Surrogate-model predictions

C2/m TaSb2(001) on Im-3m Na(111) was studied in ML-estimated r2SCAN+rVV10, where its work of separation equals 1.54 J/m².
Fm-3m La(110) on top of Pnma BaCO3(101) was studied in ML-estimated r2SCAN+rVV10 (remark: this method failed a lab check: work of separation), where its work of separation equals 1 J/m².